Fd-3m LaPt2(110) on P3121 GeO2(01-11), fit 2 was studied in ML-r2SCAN+rVV10 with HSE06 band edges (remark: this method failed a lab check), where its electron barrier equals 0.52 eV. Within ML-r2SCAN meta-GGA, the neutral N vacancy in MgTi3N (space group #63) (N-rich) is found to have a defect formation energy of 4.90 eV. Within ML-HSE06+SOC, the interface of GaP with AlAs1−xSbx (x = 0.75) on In0.4375Ga0.5625As(001) (remark: this method failed a lab check) is found to have a hole barrier from the first layer into the second of -0.35 eV. a cubic V3Sb(110)/orthorhombic Sc2Se3(001) junction was studied in ML-r2SCAN+rVV10 (remark: this method failed a lab check), where its work of separation equals 2.55 J/m². Ti5Sc3N8 (space group #162) was studied in ML-r2SCAN meta-GGA, where its shear modulus equals 197 GPa. a VH2 contact on diamond(110) was studied in ML-r2SCAN meta-GGA, where its interface energy equals 3.34 J/m². Ga2S3 (space group #203) was studied in ML-r2SCAN+rVV10, where its bulk modulus equals 74 GPa. Within ML-r2SCAN+rVV10 with HSE06 band edges, tetragonal Ni3P(100) on a rock-salt MgO(100) substrate (remark: this method failed a lab check) is found to have an electron barrier of 3.28 eV. Within ML-r2SCAN+rVV10 with HSE06 band edges, S on Cu's site in In3CuAg2Te2Se3S (space group C2/m) (in the growth that favours it most) (remark: further charges may be stable) is found to have a formation energy with Fermi level in mid gap of 1.58 eV. W2Ag9Ta21Ca6 (space group #164) was studied in ML-r2SCAN meta-GGA, where its energy of formation equals 0.07 eV/atom. The (001) surface of Sn7S12 (space group #2) was studied in ML-r2SCAN meta-GGA, where its adsorption energy of H by r2SCAN equals 0.31 eV. melt-quenched amorphous Bi-H (11 at.% H, balance Bi, ρ = 2.187 g/cm³) was studied in ML-r2SCAN+rVV10 (remark: a learned potential made the glass), where its Young's modulus equals 35.0 GPa.